Source of all values: a machine-learned model estimating the named method's output, not calculations or measurements. Some random noise has been added.

System: Ge (Fd-3m) with interstitial Mo sitting right next to an extra Cr atom between lattice sites; functional: estimated HSE06; binding energy (cost of moving the two defects far apart, all species neutral): 2.0 eV.
The estimated HSE06 value of the complex binding energy (sum of the two neutral formation energies minus that of the neutral pair) for the S_i defect as a nearest neighbour of Y substituting for Si in Si (Fd-3m) is 2.5 eV.
System: one Y atom in place of a host Si atom and the Hf_Si substitutional defect on neighbouring sites in silicon; functional: estimated HSE06; binding energy (cost of moving the two defects far apart, all species neutral): 2.5 eV.
If estimated HSE06 is used for the Cl interstitial bound to the Te4V complex in germanium, the resulting capture energy (drop in energy on adding one neutral interstitial to the neutral cluster) is 1.0 eV.
Estimated HSE06 defect-pair binding energy (all species neutral, positive for attraction) for a defect pair in Ge (Fd-3m) with a single La atom replacing Ge next to a substitutional Mg atom: 1.82 eV.
The estimated HSE06 functional places the pair binding energy (neutral charge states, negative if unbound) for a complex of interstitial Hf and a single vacancy at nearest-neighbour separation in Ge (Fd-3m) at about 2.9 eV.
Estimated HSE06 total vacancy-dopant binding energy for the vacancy-dopant cluster MgAl2V in Si (Fd-3m) (remark: all defects neutral): 4.62 eV.
Modelling Si containing an interstitial Cr atom attached to the vacancy-dopant cluster Sb2V with estimated HSE06, one finds that the neutral-interstitial binding energy is 2.4 eV.
For a pair of adjacent defects in SiGe (F-43m) comprising the Pd_i defect and Zr occupying one Si site, the estimated HSE06 defect-pair binding energy (all species neutral, positive for attraction) is about 1.49 eV.
